Estimated by a model fitted to DFT

β-W (100)/orthorhombic Ba₂ZnSb₂ (010) interface | estimated r²SCAN+rVV10 (remark: this method failed a lab check: work of separation) | work of separation: 2.02 J/m2
BeAl₂O₄ (101) (olivine type)/Pb (001) interface | estimated r²SCAN+rVV10 (remark: this method failed a lab check: a work of adhesion's change between two substrates) | work of separation: 0.53 J/m2
fluorite-type PrH₂ (110)/hexagonal Hf₅Al₃N (10-10) interface | estimated r²SCAN+rVV10 | work of separation: 1.78 J/m2
Pm-3m ZrRu(110) on P42/mnm MgF2(110) | estimated r²SCAN+rVV10 (remark: this method failed a lab check: work of separation) | work of separation: 1.04 J/m2
La(111) on TiSi2(010) (C54 structure) | estimated r²SCAN+rVV10 (remark: this method has passed no lab check, and failed one on pairs that react) | work of separation: 2.83 J/m2
Fm-3m TbTe(100) on Pmmn Cu3Al(001) | estimated r²SCAN+rVV10 | work of separation: 1.43 J/m2
trigonal La₂O₃ (0001)/orthorhombic InI (010) interface | estimated r²SCAN+rVV10 | work of separation: 0.44 J/m2
zinc-blende ZnTe (110)/antiperovskite Na₃OCl (110) interface | estimated r²SCAN+rVV10 | work of separation: 0.99 J/m2